SrVO3/H-terminated diamond(111) Schottky junction | ML-r2SCAN | interface energy E_int -0.39 J/m^2
(1 0 0) Mg4GaAl5MoO16 surface (I-4m2) | ML-PBEsol | E_surf 1.40 J/m^2
amorphous Ga11Se51Te38 | an ML model of a learned potential | volumetric mass density 4.99 g/cm3
(10-11) Ra3Mn2IrO9 surface (R-3m), from the bulk band edges | ML-HSE06 | IP 3.86 eV
BL MnBi2Te4 | ML-r2SCAN+rVV10 (remark: this method failed a lab check) | work of adhesion (Wad) 0.301 J/m^2
Ir (Fm-3m), dilute solid solution of gallium | ML-r2SCAN | dissolution energy from the elemental solute -0.46 eV
(0 1 0) CaPuV12FeO21 surface (Pc) | ML-r2SCAN+U | IP 4.21 eV
Ti7Mo9C16 (R-3m), (02-21) surface | an ML model of the study of adsorption in HSE06+D4 (starting from r2SCAN's structures) | HSE06+D4 adsorption energy of hydrogen -0.85 eV
CaMg2H6 (P4/mmm) | ML-r2SCAN | hole effective mass 0.78 mₑ
Co3Hf deposited on HfSiO4 | ML-r2SCAN (remark: a learned potential made the glass; this method failed a lab check) | EWF 4.16 eV
CaAgAl3 (I4mm) | ML-r2SCAN | plasma energy 5.60 eV
B2PN (I-42d) | ML-r2SCAN | electronic contribution to the dielectric constant 6.85
BiGaO3/CaTiO3 heterostructure, coherently strained to (001)-oriented Sr0.5Pb0.5Hf0.5Sn0.5O3 | an ML model of a dielectric-dependent hybrid + SOC (remark: this method failed a lab check) | barrier height for holes going from BiGaO3 to CaTiO3 0.64 eV
(21-30) SrAc2SnRhO3 surface (P-6m2) | ML-r2SCAN | E_surf 0.83 J/m^2
Cu2MoTe4 (I-42m) | ML-r2SCAN | formation energy per atom -0.13 eV atom⁻¹
Cs4Sr3Sb6Rh6Au2 (P3m1) | ML-r2SCAN | bulk modulus B0 35.8 GPa